Learned estimates of DFT results.

monoclinic Bi2Mg6Ba3Te6 in P21/m, monoclinic
functional: ML-r²SCAN+rVV10
shear modulus: 18.4 GPa

cubic Ti15PbCs16O40 in P213, cubic
functional: ML-r²SCAN+U
predicted electronic band gap: 3.38 eV